Estimated by a model fitted to DFT

Fd-3m ScNi2(111) on P-421m AgYTe2(101) was studied in ML-r2SCAN+rVV10 (remark: this method failed a lab check: work of separation), where its work of interfacial separation equals 1.8 J/m^2.

Within ML-r2SCAN+rVV10, P213 PdGa(100) on I4/mcm Ta2Ni(101) is found to have a work of interfacial separation of 3.8 J/m^2.

I4/m Zr5Te4(110) on Pm-3m ThTe(100) was studied in ML-r2SCAN+rVV10, where its work of interfacial separation equals 2.2 J/m^2.

I4/mcm Hf2Si(211) on Fd-3m Ge(100) was studied in ML-r2SCAN+rVV10 (remark: this method failed a lab check: work of separation), where its work of interfacial separation equals 2.4 J/m^2.

Within ML-r2SCAN+rVV10, P63/m Sr3GaN3(0001) on P-3m1 CaMg2As2(0001) is found to have a work of interfacial separation of 1.8 J/m^2.

Within ML-r2SCAN+rVV10, P4/mmm FePt(001) on Fm-3m Au(110) is found to have a work of interfacial separation of 3.5 J/m^2.

Within ML-r2SCAN+rVV10, Fm-3m Ir2P(110) on P4mm PbTiO3(100) (remark: this method failed a lab check: work of separation) is found to have a work of interfacial separation of 1.2 J/m^2.

Within ML-r2SCAN+rVV10, the Sn(100)/NaTaO3(010) interface (remark: this method failed a lab check: a work of adhesion's change between two substrates) is found to have a work of separation (WoS) of 0.5 J/m^2.